Estimates for ideal, clean interfaces

Compound & Method & Ideal work of separation [J m-2] \\
\hline
R$\bar{3}$c neodymium aluminate (10$\bar{1}$4) with a Cmcm sodium tetrafluoroaluminate (010) overlayer & ML-r²SCAN+rVV10 & 0.81 \\